| Compound | Method | Remark | Density ρ [g cm⁻³] |
|---|---|---|---|
| Ga–Se glass (5 at.% Ga and 95 at.% Se) | ML-r²SCAN+rVV10 | a learned potential made the glass | 4.24 |